Predictions of a model fitted to DFT:

ML-r2SCAN meta-GGA run on PtSi₆O₁₂ (space group R3̄, #148), T = 300 K finished: lattice thermal conductivity without isotope scattering = 3.13 W/m-K
ML-r²SCAN and r²SCAN+rVV10 run on Cs4CdSb2Cl12 (space group R-3m) finished: static dielectric constant κ = 9.1
ML-r²SCAN with HSE06 band edges run on Y₂SiO₅ (space group C2/c, #15), Se replacing Si, Δμ at the growth limit of lowest defect ΔHf (remark: further charges may be stable) finished: formation energy with the Fermi level at midgap = 2.85 eV
ML-r²SCAN+rVV10 with HSE06 band edges run on Mg(0001)–1L α-In₂Se₃ (octahedral In down) interface (remark: this method failed a lab check) finished: φBn = -0.30 eV